These calculated values have been blurred a little, so none is exact

ordered zincblende InGaAs2 (No. 115), migration of the P_As–V_As pair, +1 charge state; approximate HSE06; (0 0 1) in-plane migration barrier: 3.05 eV
α-quartz SiO2 (P3221), Al on Si's site next to N on O's site; approximate HSE06; binding energy of the complex (EF = Ev + Eg/2, energy released on pairing): -0.5 eV
diamond cubic silicon (No. 227), C_Si-Fe_i complex; approximate HSE06; binding energy of the complex ((C_Si–Fe_i) (q = 0) from C_Si (q = 0) + Fe_i (q = 0), energy released on pairing): 0.28 eV
C-type scandium oxide, V_O-H_i complex; approximate HSE06 (remark: at or just beyond a band edge in HSE06); transition level ε(2-/1-) measured down from the CBM: -0.13 eV
fcc rhodium (No. 225), He_i diffusion; approximate r2SCAN; E_mig for 3D diffusion: 0.3 eV
monoclinic HfO2 (P21/c), N on O's site next to N on O's site; approximate HSE06; binding energy of the complex ((N_O–N_O) (q = -2) from N_O (q = -1) + N_O (q = -1), energy released on pairing): -0.27 eV
zincblende indium phosphide (No. 216), Be_i diffusion, +2 charge state; approximate r2SCAN; E_mig for 3D diffusion: 1.24 eV
bixbyite indium oxide, Sn_In-Zr_In complex; approximate HSE06; binding energy of the complex (neutral defects, energy released on pairing): 0.07 eV
HZO (No. 7), Ti_Hf-H_i complex, ordered alloy; approximate HSE06; transition level ε(1+/2+) measured from the VBM: 0.86 eV
rutile GeO2 (P42/mnm), Sb on Ge's site next to interstitial H; approximate HSE06; binding energy of the complex (neutral defects, energy released on pairing): -0.58 eV
zincblende gallium phosphide, Mg_Ga-V_Ga complex; approximate HSE06 (remark: Mg_Ga–v_Ga can rearrange into a lower defect; v_Ga can rearrange into a lower defect); binding energy of the complex (n-type limit, EF = Ec, energy released on pairing): -0.78 eV
α-Al2O3 (R-3c), Si on Al's site next to Ti on Al's site; approximate HSE06; transition level ε(2-/1-) measured from the VBM: 6.88 eV
4H-SiC (P63mc), Cl on C's site next to N on C's site; approximate HSE06; transition level ε(1+/2+) measured from the VBM: 2.08 eV
wurtzite gallium nitride (No. 186), As_N-Fe_Ga complex; approximate HSE06; binding energy of the complex (n-type limit, EF = Ec, energy released on pairing): 0.11 eV
sinoite (disilicon dinitride oxide), O_N center; approximate HSE06; transition level ε(1-/1+) measured from the VBM: 5.13 eV
h-BN (P63/mmc), Al on B's site next to Be on B's site; approximate HSE06; transition level ε(1-/0) measured down from the CBM: 3.65 eV
garnet YAG (No. 230), K_i diffusion, +1 charge state; approximate r2SCAN (remark: 1 of the search's elastic bands or relaxations gave no result, which could hide a lower path); E_mig for 3D diffusion: 1.32 eV
wurtzite zinc oxide (No. 186), H_i diffusion, +1 charge state; approximate r2SCAN; E_mig for 3D diffusion: 0.8 eV
zincblende cadmium telluride, V_Cd-V_Te complex; approximate HSE06; transition level ε(0/2+) measured from the VBM: 0.27 eV
calcium fluoride (No. 225), O_F-Y_Ca complex; approximate HSE06; binding energy of the complex (neutral defects, energy released on pairing): 5.25 eV
rutile titanium dioxide (No. 136), Al_Ti-V_O complex; approximate HSE06 (remark: sensitive to the host's soft mode); binding energy of the complex (Fermi level at the host's own trapped electron's level, energy released on pairing): -0.19 eV
diamond (carbon), N_C-V_C complex; approximate HSE06; binding energy of the complex ((N_C–V_C) (q = +1) from N_C (q = +1) + V_C (q = 0), energy released on pairing): 2.31 eV
monoclinic ZrO2 (P21/c), Ca on Zr's site next to Ti on Zr's site; approximate HSE06 (remark: the host may rearrange around Ca_Zr–Ti_Zr(+1); a lower state of Ca_Zr–Ti_Zr(+1) may be missing; the host may rearrange around Ca_Zr–Ti_Zr(0)); transition level ε(0/1+) measured from the VBM: 0.44 eV
orthorhombic yttrium fluoride (No. 62), Ta_i diffusion, +5 charge state; approximate r2SCAN (remark: The lowest form's or the saddle's largest moves, in the smaller cell and then in HSE06, add up to over 0.8 Å, so HSE06's value is less sure); energy barrier for migration along [0 1 0]: 1.13 eV